Approximate values from a learned model for possibly hypothetical materials

We ran an ML model of a learned potential on amorphous Mg81Sr14As5 oxide and found that its density is 3.3 g/cm³. When La15TiNb4Pd9W [P4/mmm] is calculated with ML-r²SCAN, the predicted band gap is 0.0 eV. When amorphous SiO2/HfO2 with an oxide layer of 75% Be and 25% Tb is calculated with ML-r²SCAN (remark: a learned potential made the glass; this method failed a lab check; the HfO2 is largely crystalline), the threshold shift is -0.09 V. We ran ML-HSE on a substitutional Si impurity at the Ga site (SiGa) in ordered Ga0.25Al0.75Sb [P-43m] (remark: further charges may be stable) and found that its transition level above valence band (+1/0) is 1.1 eV. When the Mg(10-10)/1L-BiOI contact is calculated with ML-r²SCAN+rVV10, the unrelaxed work of separation is 0.3 J/m². We ran ML-r²SCAN+rVV10 on amorphous iron-selenium-sulfur (27 at.% Fe, 65 at.% Se and 8 at.% S) (remark: a learned potential made the glass) and found that its formation energy is -0.2 eV/atom. We ran ML-r²SCAN+rVV10 with HSE06 band edges on hexagonal BeO(11-20)/monoclinic BiVO4(110) and found that its valence offset (film less substrate) is -1.1 eV. When a neutral missing Ga atom (VGa) in CuGaAl2O5 [Pnma] (Ga-rich) is calculated with ML-r²SCAN, the formation energy is 3.0 eV. We ran ML-r²SCAN+rVV10 on bilayer FeCl2 (remark: this method failed a lab check) and found that its work of separation is 0.21 J/m². We ran an ML model of the study of a defect (r²SCAN+rVV10, against HSE06's band edges) on a substitutional As impurity at the S site (AsS) in ordered GeSe0.25S0.75 [P-1] (remark: further charges may be stable) and found that its defect's formation energy in mid-gap, under the growth that favours it is 0.5 eV. We ran ML-r²SCAN on a (001)-oriented surface of TiSi3Ag6SnSe5 [Cmcm] and found that its work function is 4.6 eV. When an Ir(111) coating on YF3(010) (β-YF3 structure) is calculated with ML-r²SCAN+rVV10 (remark: this method failed a lab check), the work of separation is 0.4 J/m².